# A fitted model's guesses for possibly hypothetical materials (not first-principles results)

With ML-DFT (r2SCAN), we obtain for Zn3PdLa4 [R3, No. 146] a B of 49 GPa. Calculations on Zr2ZnAl3 [P63/mmc, No. 194] with ML-DFT (r2SCAN) yield a B of 120 GPa. With ML-DFT (r2SCAN), we obtain for Ba2ThHfO6 [I4/m] a B of 141 GPa. With ML-DFT (r2SCAN), we obtain for GePdPtAl [Pm, No. 6] a B of 157 GPa. Calculations on Sr2CaZn3S4O2 [Fmmm, No. 69] with ML-DFT (r2SCAN) yield a B of 65 GPa. Calculations on Ca4YZrBi6P4 [P2/m, No. 10] with ML-r2SCAN+rVV10 yield a B of 48 GPa. Calculations on ScNbCo2 [P4/mmm, No. 123] with ML-DFT (r2SCAN) yield a B of 138 GPa. Calculations on Nb3AlZn2CuPd3 [P4/mmm, No. 123] with ML-DFT (r2SCAN) yield a B of 175 GPa. With ML-DFT (r2SCAN), we obtain for Na2ZrOS2 [P21/c, No. 14] a B of 48 GPa. Calculations on Ba9V3Pd7 [P213, No. 198] with ML-DFT (r2SCAN) yield a B of 28 GPa. Calculations on Ti2Nb2AsPPd [P4mm] with ML-DFT (r2SCAN) yield a B of 175 GPa. Calculations on YbZnSiSb2Pd11 [Pma2, No. 28] with ML-DFT (r2SCAN) yield a B of 144 GPa. With ML-DFT (r2SCAN), we obtain for LaRhAgSn2 [P4/nmm, No. 129] a B of 92 GPa. Calculations on CsMo2O6 [Fd-3m, No. 227] with ML-DFT (r2SCAN) yield a B of 139 GPa. Calculations on HgNiPt [P4/nmm] with ML-DFT (r2SCAN) yield a B of 134 GPa. Calculations on Ba2ZnAgAs2P [P4/nmm, No. 129] with ML-r2SCAN+rVV10 yield a B of 54 GPa. Calculations on Sr3Ni4GePd [C2/m] with ML-DFT (r2SCAN) yield a B of 63 GPa. With ML-DFT (r2SCAN), we obtain for LaMn5Al2NiGe2 [P-1] a B of 81 GPa. Calculations on Sc2AlN [R-3m, No. 166] with ML-DFT (r2SCAN) yield a B of 113 GPa. Calculations on N8H6BrCl3O [P-1, No. 2] with ML-r2SCAN+rVV10 yield a B of 17 GPa. Calculations on MgCuPd2Au [P4/mmm, No. 123] with ML-DFT (r2SCAN) yield a B of 143 GPa. With ML-r2SCAN+U, we obtain for K3MgFe4O12 [Im-3, No. 204] a B of 138 GPa. With ML-DFT (r2SCAN), we obtain for Y12AlCu3Rh3 [P63/m] a B of 61 GPa. With ML-DFT (r2SCAN), we obtain for Tb2Mn2Si2N [C2/m, No. 12] a B of 102 GPa.